All results below come from a machine-learned surrogate that estimates what the named method would give; none is a calculation or measurement. Some random noise has been added.

Estimated impurity-modified work of separation for a film of ruthenium (0001) on Ti-terminated lead titanate (100) with 3.1 atoms of sulfur per square nanometre at the interface (remark: this method failed a lab check: a work of adhesion's change between two substrates) (ML-r2SCAN+rVV10): 0.3 J/m².
Our ML-r2SCAN estimate of the impurity-modified work of separation for the platinum (111)-on-tungsten trioxide (010) interface carrying carbon at a dose of 1.1e15 cm^-2 (remark: not checked against measurements) is about 0.60 J/m².
We consider antimony (0001) deposited over a sheet density of 2.4e14 oxygen atoms per cm² on Mo-terminated strontium molybdate(IV) (001) (remark: this method has passed no lab check, and failed one on pairs that react), for which the ML-r2SCAN+rVV10 relaxed work of adhesion is about 0.8 J/m².
Evaluating the relaxed separation energy per unit area for the silver (111)/rutile-structured titanium dioxide (110) stack with 9.6 magnesium atoms per square nanometre between the layers (remark: not checked against measurements) with ML-r2SCAN gives 1.98 J/m².
Entry for silver (111) bonded to strontium oxide (001) with manganese impurities at 3.8e14 cm⁻² in between (remark: not checked against measurements): ML-r2SCAN relaxed separation work = 1.02 J/m².
This section concerns an interface holding 13.4 atoms of carbon per square nanometre between gold (111) and ruthenium dioxide (101) (remark: this method has passed no lab check, and failed one on pairs that react), whose relaxed work of separation in ML-r2SCAN+rVV10 is about 1.18 J/m².
The ML-r2SCAN+rVV10 functional places the interfacial work of separation for nickel monoaluminide (110) on vanadium monoboride (101) with chromium at an areal density of 8.9 nm^-2 trapped beneath the film (remark: this method has passed no lab check, and failed one on pairs that react) at 3.90 J/m².
For nickel (001) on PtCoO2 (01-12) with 1/3 ML of zirconium between them (remark: not checked against measurements), we find the ML-r2SCAN interfacial work of separation to be 2.89 J/m².
With the ML-r2SCAN functional, the relaxed film-substrate work of separation for an interface holding boron impurities at 7.0e14 cm⁻² between palladium (111) and barium oxide (001) (remark: not checked against measurements) works out to about 2.7 J/m².
Result for the Cu3Au (111)/tetragonal zirconia-structured zirconia (101) interface with 4.4 atoms of oxygen per square nanometre (remark: this method failed a lab check: a work of adhesion's change between two substrates), ML-r2SCAN+rVV10 level, work of separation: about 1.0 J/m².
For copper (111)/titanium nitride (110) with zirconium impurities at 7.9e14 cm⁻² between film and substrate (remark: not checked against measurements), the ML-r2SCAN relaxed separation work (lower of the values for leaving the impurity on the film or on the substrate) is 3.1 J/m².
For the relaxed work of separation (impurity left on the energetically preferred surface) of the titanium (0001)/Sr-terminated strontium hafnate (010) boundary decorated with hydrogen at 0.68 monolayer coverage (remark: this method failed a lab check: a work of adhesion's change between two substrates), ML-r2SCAN+rVV10 yields 1.5 J/m².
Note that the ML-r2SCAN+rVV10 relaxed film-substrate work of separation for an interface holding nitrogen at a coverage of 1/4 ML between AgMg (110) and molybdenum monoboride (112) (remark: this method has passed no lab check, and failed one on pairs that react) is about 2.1 J/m².
Density functional theory with ML-r2SCAN+rVV10 puts the work of separation (relaxed, with the impurity staying on whichever surface gives the lower energy) for chromium (110) on strontium fluoride (111) with a sheet density of 1.1e15 hydrogen atoms per cm² between them (remark: this method failed a lab check: a work of adhesion's change between two substrates) at 0.37 J/m².
Note on cadmium (0001) bonded to lithium tantalate (11-20) with 11.1 carbon atoms per square nanometre in between (remark: this method failed a lab check: a work of adhesion's change between two substrates): relaxed work of adhesion with ML-r2SCAN+rVV10 is 0.1 J/m².
Result for the interface between nickel monoaluminide (110) and Y-terminated yttrium diboride (0001) containing 9.6e14 atoms/cm² of fluorine (remark: not checked against measurements), ML-r2SCAN level, interfacial work of separation (both surfaces relaxed, impurity retained by the one that binds it more strongly): 0.1 J/m².
The ML-r2SCAN+rVV10 prediction for the relaxed work of separation (impurity left on the energetically preferred surface) of the titanium nitride (001)/yttrium oxide (110) stack with chlorine at a coverage of 0.56 ML between the layers (remark: this method failed a lab check: a work of adhesion's change between two substrates) is about 0.8 J/m².
